Estimated by a model fitted to DFT

Compound	Space group	Case	Theory	Remark	Result
HfZrO4	Pc	Re at a site normally held by Zr with the B-on-Zr substitution as its nearest neighbour, an ordered alloy	ML-estimated HSE06	shallow levels aren't counted	thermodynamic +2/+1 level above the valence band 2.8 eV
monoclinic ZrO2	-	Si on Zr's site next to interstitial Cu	ML-estimated HSE06	shallow levels aren't counted	position of the +1/-1 level above the VBM 4.3 eV
La2O3	P-3m1	vacancy-mediated Te diffusion, hexagonal, on O's site, paired with a vacancy of O, charge 0	ML-HSE06	-	migration barrier 2.96 eV
cubic Y2O3	Ia-3	first-neighbour pair formed by Na on the Y sublattice and S on the O sublattice	ML-estimated HSE06	-	binding energy (positive if they attract) (Na_Y(0) + S_O(+4) → Na_Y–S_O(+4)) 3.47 eV
CuAu-I ordered InGaAs2	-	nearest-neighbor pair of a missing In atom and a Cu atom occupying an In site, an ordered alloy	ML-HSE06	shallow levels aren't counted	depth of the 0/-1 level below the CBM 0.45 eV
monoclinic HfO2	-	P_Hf substitutional defect adjacent to the Nb_Hf substitutional defect	ML-estimated HSE06	-	complex binding energy with E_F at the conduction band's bottom -0.19 eV
fluorite CaF2	-	nearest-neighbor pair of a calcium atom at an interstitial site and a titanium atom occupying a calcium site	ML-estimated HSE06	shallow levels aren't counted	transition level above valence band (0/-1) 9.18 eV
wurtzite ZnO	P63mc	Na_Zn-N_i pair	surrogate HSE06	-	binding energy at E_F = mid-gap 0.86 eV
bixbyite In2O3	Ia-3	nearest-neighbour pair of F substituting for O and Nb on the In sublattice	estimated HSE06	-	neutral binding energy -0.78 eV
GeO2	P42/mnm	S interstitial with charge +2, rutile	ML-estimated r2SCAN	-	migration barrier 1.51 eV
CdTe	-	interstitially diffusing S in charge state -2, zinc-blende	surrogate r2SCAN	-	rate-limiting migration barrier 1.07 eV
4H-silicon carbide	-	complex of sodium on the silicon site and vanadium on the silicon site	surrogate hybrid DFT (HSE06)	-	binding energy (positive if they attract) (Fermi level at the conduction band's bottom) -0.72 eV